Surrogate-model predictions

With ML-estimated HSE06, we obtain for migration of the chlorine interstitial in monoclinic ZrO2 (+3 charge state) a migration barrier of 2.1 eV. With estimated HSE06, we obtain for an yttrium atom occupying an aluminum lattice site adjacent to a cobalt interstitial defect in alpha-Al2O3 (remark: shallow levels aren't counted) a (2+/3+) defect level below the bottom of the conduction band of 7.09 eV. With ML-HSE06, we obtain for Nb on Si's site next to interstitial H in Si2N2O (Cmc21) an E_b for Nb_Si[0] + H_i[-] ⇌ (Nb_Si–H_i)[-] (positive = bound) of 0.96 eV. Calculations on a niobium atom occupying a hafnium lattice site adjacent to a phosphorus atom occupying an oxygen lattice site in monoclinic HfO2 (P21/c, no. 14) with ML-HSE06 yield an E_b for neutral defects (positive = bound) of 2.35 eV. Calculations on an antimony atom occupying a germanium lattice site adjacent to a nickel interstitial defect in argutite (GeO2) with ML-HSE06 (remark: shallow levels aren't counted) yield a (+/2+) defect level above the top of the valence band of 2.47 eV. Calculations on an arsenic atom occupying a nitrogen lattice site adjacent to a scandium atom occupying an aluminum lattice site in wurtzite AlN with ML-estimated HSE06 yield an E_b for As_N[2+] + Sc_Al[0] ⇌ (As_N–Sc_Al)[2+] (positive = bound) of 0.4 eV. Calculations on a boron atom occupying a tungsten lattice site adjacent to a nickel interstitial defect in tungstenite (WS2) (P63/mmc, no. 194) with surrogate HSE06 yield an E_b for B_W[2-] + Ni_i[+] ⇌ (B_W–Ni_i)[-] (positive = bound) of 1.75 eV. Calculations on a fluorine atom occupying an oxygen lattice site adjacent to a carbon interstitial defect in α-quartz SiO2 with ML-estimated HSE06 yield an E_b for F_O[+] + C_i[0] ⇌ (F_O–C_i)[+] (positive = bound) of 1.68 eV. Calculations on As on In's site next to interstitial C in zinc-blende InP (F-43m) with ML-HSE06 yield an E_b for neutral defects (positive = bound) of 1.53 eV. Calculations on a hafnium atom occupying a gallium lattice site adjacent to an oxygen atom occupying a nitrogen lattice site in wurtzite GaN (P63mc, no. 186) with ML-HSE06 yield an E_b for Hf_Ga[+] + O_N[+] ⇌ (Hf_Ga–O_N)[2+] (positive = bound) of -0.52 eV. Calculations on Ag on Ga's site next to Si on Ga's site in zinc-blende GaAs (F-43m) with ML-estimated HSE06 (remark: shallow levels aren't counted) yield a (-/0) defect level above the top of the valence band of 0.34 eV. Calculations on Sn on Zn's site next to interstitial K in wurtzite ZnO (P63mc) with ML-estimated HSE06 yield an E_b for Sn_Zn[+] + K_i[+] ⇌ (Sn_Zn–K_i)[2+] (positive = bound) of -0.55 eV. With ML-predicted HSE06, we obtain for Ti migration by the vacancy mechanism in SiC (P63mc) (4H, on C's site, paired with a vacancy of C, charge +1) a migration barrier of 5.39 eV. Calculations on a beryllium atom occupying a boron lattice site adjacent to a chlorine atom occupying a nitrogen lattice site in h-BN with ML-HSE06 yield an E_b for Be_B[-] + Cl_N[2+] ⇌ (Be_B–Cl_N)[+] (positive = bound) of 3.29 eV. Calculations on Ca on Ce's site next to a vacancy of Ce in ceria (CeO2) (Fm-3m) with surrogate HSE06 (remark: shallow levels aren't counted) yield a (4-/3-) defect level above the top of the valence band of 1.68 eV. With ML-predicted HSE06, we obtain for a barium atom occupying an indium lattice site adjacent to a germanium atom occupying an indium lattice site in bixbyite In2O3 (remark: shallow levels aren't counted) a (0/+) defect level above the top of the valence band of 0.67 eV. With estimated r2SCAN, we obtain for Zn migration by the vacancy mechanism in ZrN (Fm-3m) (rock-salt, on Zr's site, paired with a vacancy of Zr) a migration barrier of 3.14 eV. With ML-predicted HSE06, we obtain for C migration by the vacancy mechanism in SnO2 (P42/mnm) (rutile, on O's site, paired with a vacancy of O, charge -2) a migration barrier of 3.1 eV. Calculations on an indium atom occupying a lanthanum lattice site adjacent to a potassium atom occupying an aluminum lattice site in rhombohedral LaAlO3 with ML-HSE06 (remark: shallow levels aren't counted) yield a (+/2+) defect level above the top of the valence band of 0.39 eV. With surrogate HSE06, we obtain for a nickel interstitial defect adjacent to a selenium self-interstitial in sphalerite ZnSe (remark: shallow levels aren't counted) a (0/+) defect level below the bottom of the conduction band of 1.44 eV. Calculations on a tantalum atom occupying a gallium lattice site adjacent to a tantalum atom occupying a zinc lattice site in InGaZnO4 (indium gallium zinc oxide) (P2/m, no. 10) (an ordered alloy) with estimated HSE06 (remark: shallow levels aren't counted) yield a (3+/4+) defect level below the bottom of the conduction band of 0.92 eV. With surrogate HSE06, we obtain for Ga on Zr's site next to Mn on Zr's site in HfZrO4 (Pc) (an ordered alloy) an E_b for Ga_Zr[-] + Mn_Zr[3-] ⇌ (Ga_Zr–Mn_Zr)[4-] (positive = bound) of -0.18 eV. Calculations on an aluminum atom occupying a molybdenum lattice site adjacent to a vacancy on the sulfur sublattice in 2H-MoS2 (P63/mmc, no. 194) with estimated HSE06 yield an E_b for Al_Mo[-] + V_S[0] ⇌ (Al_Mo–V_S)[-] (positive = bound) of 0.51 eV. Calculations on a molybdenum atom occupying a gallium lattice site adjacent to a niobium atom occupying a gallium lattice site in beta-Ga2O3 (C2/m, no. 12) with ML-HSE06 (remark: shallow levels aren't counted) yield a (+/2+) defect level above the top of the valence band of 2.76 eV. Calculations on diffusion of arsenic-site chlorine via arsenic vacancies in zinc-blende AlAs (-1 charge state) with surrogate r2SCAN yield a migration barrier of 2.79 eV. With surrogate HSE06, we obtain for a sulfur atom occupying an oxygen lattice site adjacent to a zinc atom occupying a lanthanum lattice site in hexagonal La2O3 an E_b for neutral defects (positive = bound) of 2.02 eV. With surrogate r2SCAN, we obtain for diffusion of oxygen-site phosphorus via oxygen vacancies in rutile TiO2 (-1 charge state) a migration barrier of 2.6 eV. Calculations on a copper interstitial defect adjacent to a manganese interstitial defect in diamond cubic Si with ML-estimated HSE06 (remark: shallow levels aren't counted) yield a (+/2+) defect level above the top of the valence band of 0.52 eV. With estimated HSE06, we obtain for a chlorine atom occupying a selenium lattice site adjacent to a titanium atom occupying a tungsten lattice site in 2H-WSe2 (P63/mmc, no. 194) an E_b for Cl_Se[+] + Ti_W[-] ⇌ (Cl_Se–Ti_W)[0] (positive = bound) of 1 eV. Calculations on migration of the vanadium interstitial in zinc-blende BAs (+1 charge state) with ML-predicted HSE06 yield a migration barrier of 1.73 eV. With surrogate r2SCAN, we obtain for diffusion of germanium-site oxygen via germanium vacancies in diamond-cubic Ge (-1 charge state) a migration barrier of 1.23 eV. Calculations on an antimony atom occupying a silicon lattice site adjacent to a fluorine interstitial defect in zinc-blende Si0.5Ge0.5 (an ordered alloy) with ML-predicted HSE06 (remark: shallow levels aren't counted) yield a (0/2+) defect level above the top of the valence band of 0.01 eV.